Machine-learned estimates follow: all values approximate what the named method would give, and none is a calculation or measurement. Some random noise has been added.

Entry for Cr at a site normally held by Mo with Na on the Mo sublattice as its nearest neighbour in bulk 2H-MoS2: surrogate HSE06 binding energy (separated minus paired, all defects neutral) = 0.6 eV.
Result for one F atom in an interstitial position directly beside one Cl atom in an interstitial position in ZnO (P63mc), surrogate HSE06 level, neutral-state binding energy: about 1.85 eV.
Surrogate HSE06 predicts the binding energy (neutral pair relative to its separate neutral parts, positive if bound) for Co at a site normally held by Cu paired with a single Cu interstitial at nearest-neighbour distance in Cu2O (Pn-3m) to be 0.9 eV.
Checked the surrogate HSE06 neutral-state binding energy for a pair of adjacent defects in hexagonal La2O3 comprising a single Ba atom replacing La and one Fe atom in an interstitial position and got 4.29 eV.
If you need the association energy (energy released on pairing, with all species neutral) for the N_O substitutional defect with interstitial W as its nearest neighbour in TiO2 (P42/mnm), surrogate HSE06 gives about 3.38 eV.
With exchange and correlation described by surrogate HSE06, the pair stabilization energy (energy saved by combining two neutral defects into a neutral complex) for the nearest-neighbour configuration of Ta on the Zn sublattice and an interstitial Nb atom in ZnS is 2.4 eV.
The defect-defect binding energy that surrogate HSE06 assigns to the nearest-neighbour configuration of one H atom in an interstitial position and the N-on-O substitution in In2O3 (Ia-3) (remark: all defects neutral) is 2.62 eV.
Surrogate HSE06 neutral binding energy (referenced to the two isolated neutral defects, positive if pairing is favoured) for Co at an interstitial site with P occupying one F site as its nearest neighbour in fluorite CaF2: 5.32 eV.
This section concerns Nb at a site normally held by Si in the first coordination shell of Sb at a site normally held by Si in β-Si3N4, whose pair binding energy (energy of the isolated neutral defects minus that of the neutral pair) in surrogate HSE06 is 1.0 eV.
Entry for the nearest-neighbour pair of one N atom in place of a host O atom and N at a site normally held by O in litharge-type SnO (remark: all defects neutral): surrogate HSE06 defect-defect binding energy = about 0.3 eV.
System: the 1NN complex of a single H interstitial with one Bi atom in place of a host C atom in 4H-SiC; functional: surrogate HSE06; pair binding strength (energy by which the neutral pair lies below its separate neutral constituents): about 0.9 eV.
With surrogate HSE06, the neutral binding energy (referenced to the two isolated neutral defects, positive if pairing is favoured) for InP (F-43m) containing the In monovacancy and one Ga atom in place of a host In atom as nearest neighbours is -0.1 eV.
The value we adopt for the surrogate HSE06 defect binding energy (pair and separate parts all uncharged, positive means bound) of the S_i defect as a nearest neighbour of Ca substituting for Ti in SrTiO3 (I4/mcm) is 1.1 eV.
With exchange and correlation described by surrogate HSE06, the defect-pair binding energy for the centre in θ-Al2O3 resulting from the capture of the Au interstitial by an empty Al lattice site (remark: all defects neutral) is about 7.68 eV.
Surrogate HSE06 predicts the binding energy (drop in energy from two distant neutral defects to one neutral pair) for an extra Nb atom between lattice sites next to F substituting for O in bixbyite Sc2O3 to be -0.8 eV.
The pairwise binding energy that surrogate HSE06 assigns to BeO (P63mc) containing one Zn atom in an interstitial position and the Au_i defect as nearest neighbours (remark: all defects neutral) is 3.3 eV.
